Machine-learning estimates, not calculations

[ML-predicted r2SCAN+rVV10] Fm-3m Pb(111)/Pm-3m LaSn3(111) interface: W_sep = 1.05 J/m^2
[ML-predicted r2SCAN+rVV10] Fm-3m Au(111)/Pm-3m Ti3InN(100) interface: W_sep = 2.86 J/m^2
[ML-predicted r2SCAN+rVV10] Cu(111) coating on YF3(111) (remark: this method failed a lab check: a work of adhesion's change between two substrates): W_sep = 0.53 J/m^2
[ML-predicted r2SCAN+rVV10] C2/m ZnV2O6(10-1) on R-3m NaN3(11-20): W_sep = 0.53 J/m^2
[ML-predicted r2SCAN+rVV10] R-3m As(0001)/Fm-3m CaO(100) interface (remark: this method failed a lab check: work of separation): W_sep = 0.46 J/m^2
[ML-predicted r2SCAN+rVV10] Fdd2 Au2O3(100)/R-3m Bi2Te2Se(0001) interface: W_sep = 0.94 J/m^2
[ML-predicted r2SCAN+rVV10] Pm-3m MgAu(111) on I4/mmm In(110): W_sep = 1.58 J/m^2
[ML-predicted r2SCAN+rVV10] Pm-3m Sc3InN(110)/P6_3/mmc Hf(10-10) interface: W_sep = 2.39 J/m^2
[ML-predicted r2SCAN+rVV10] Pnma ScAlO3(100)/F-43m AlAs(110) interface: W_sep = 0.9 J/m^2
[ML-predicted r2SCAN+rVV10] P63mc MoN(10-10) on Pm-3m ScPd3(100): W_sep = 3.59 J/m^2
[ML-predicted r2SCAN+rVV10] Fm-3m Cu(110)/I4/mmm Pt2Si(112) interface: W_sep = 3.02 J/m^2
[ML-predicted r2SCAN+rVV10] Pnma PdSi(011)/P-42_1c Pd4Se(100) interface: W_sep = 3.72 J/m^2